Surrogate-model predictions

Cu2HgSiTe4(001)/cubic CdS(100) was studied in estimated r²SCAN+rVV10, where its work of separation equals 1.2 J/m².

Within estimated r²SCAN+rVV10, Pd7Se4(110)/Sr2ZnN2(110) (remark: this method failed a lab check: work of separation) is found to have a work of separation of 1.59 J/m².

Within estimated r²SCAN+rVV10, Th(100)/TiCoSb(100) (remark: this method failed a lab check: work of separation) is found to have a work of separation of 2.52 J/m².

Within estimated r²SCAN+rVV10, YScO3(100)/LaGaO3(001) is found to have a work of separation of 3.03 J/m².

Fm-3m Pb(111) on I41/amd Sn(100) was studied in estimated r²SCAN+rVV10, where its work of separation equals 0.97 J/m².

Within estimated r²SCAN+rVV10, TiO2(112) [I41/amd]/SnO(001) is found to have a work of separation of 0.47 J/m².

Ru(0001)/CuGaTe2(110) was studied in estimated r²SCAN+rVV10 (remark: this method failed a lab check: work of separation), where its work of separation equals 2.2 J/m².

Tl2PtCl6(100)/Zr3GeO8(001) was studied in estimated r²SCAN+rVV10, where its work of separation equals 0.26 J/m².

P42/mnm IrO2(110) on P63/mmc Lu(0001) was studied in estimated r²SCAN+rVV10, where its work of separation equals 6.09 J/m².

Within estimated r²SCAN+rVV10, the Mo(110)/YSi(010) interface (remark: this method has passed no lab check, and failed one on pairs that react) is found to have a work of separation of 2.84 J/m².

Within estimated r²SCAN+rVV10, the Ta(110)/Al-terminated V2AlC(0001) interface (remark: this method has passed no lab check, and failed one on pairs that react) is found to have a work of separation of 4 J/m².

Within estimated r²SCAN+rVV10, Ti5Si3(10-10)/Sr2ZnN2(001) (remark: this method failed a lab check: work of separation) is found to have a work of separation of 2.1 J/m².

BaAg5(0001)/MgTiO3(0001) was studied in estimated r²SCAN+rVV10 (remark: this method failed a lab check: work of separation), where its work of separation equals 1.26 J/m².

Within estimated r²SCAN+rVV10, Ni(100)/Cu2CdSnS4(001) (remark: this method failed a lab check: work of separation) is found to have a work of separation of 2.51 J/m².

Within estimated r²SCAN+rVV10, the Cu(111)/CaTiO3(001) interface (remark: this method failed a lab check: a work of adhesion's change between two substrates) is found to have a work of separation of 0.92 J/m².

Within estimated r²SCAN+rVV10, Pm-3m RuAl(100) on R-3m CaCN2(11-20) (remark: this method failed a lab check: work of separation) is found to have a work of separation of 1.55 J/m².

Within estimated r²SCAN+rVV10, fcc Co(111)/Nb2B3(010) is found to have a work of separation of 4.4 J/m².

Within estimated r²SCAN+rVV10, P-421c Pd4Se(001) on C2/m CoGe(100) is found to have a work of separation of 3.62 J/m².

Within estimated r²SCAN+rVV10, CrB4(001)/RuAl(111) is found to have a work of separation of 4.41 J/m².

Within estimated r²SCAN+rVV10, W2B(211)/Ir(100) is found to have a work of separation of 6.08 J/m².

Within estimated r²SCAN+rVV10, WB(001)/KInTe2(211) (remark: this method failed a lab check: work of separation) is found to have a work of separation of 0.95 J/m².

Within estimated r²SCAN+rVV10, SrAgP(10-12)/CaB2O4(001) is found to have a work of separation of 0.8 J/m².

NbIr3(100)/GaSe(0001) [P63/mmc] was studied in estimated r²SCAN+rVV10 (remark: this method failed a lab check: work of separation), where its work of separation equals 1.31 J/m².

RuAl(100)/ZrSi2(021) was studied in estimated r²SCAN+rVV10, where its work of separation equals 5.66 J/m².

Within estimated r²SCAN+rVV10, Dy(10-11)/Cu3Sn(021) is found to have a work of separation of 2.58 J/m².

Within estimated r²SCAN+rVV10, P6/mmm NdGa2(10-11) on P4/nmm TaMoN(001) is found to have a work of separation of 1.67 J/m².

Within estimated r²SCAN+rVV10, SrMg2Bi2(10-11)/hexagonal CdSe(10-10) is found to have a work of separation of 0.54 J/m².

Within estimated r²SCAN+rVV10, Nb4O5(201)/Mg2Ge(110) (remark: this method failed a lab check: work of separation) is found to have a work of separation of 1.56 J/m².

Co2MnGe(111)/PtAl(100) was studied in estimated r²SCAN+rVV10, where its work of separation equals 3.7 J/m².

Within estimated r²SCAN+rVV10, MoSi2(110)/trigonal La2O3(0001) (remark: this method failed a lab check: work of separation) is found to have a work of separation of 1.14 J/m².

Within estimated r²SCAN+rVV10, ErMg(111)/TiSi2(001) [Fddd] is found to have a work of separation of 2.68 J/m².

the Os(0001)/ReO3(110) interface was studied in estimated r²SCAN+rVV10 (remark: this method has passed no lab check, and failed one on pairs that react), where its work of separation equals 1.11 J/m².